Surrogate-model predictions for possibly hypothetical materials.

- Nb3Ga on InP(001): ML-DFT-r2SCAN interfacial energy -0.18 J m⁻²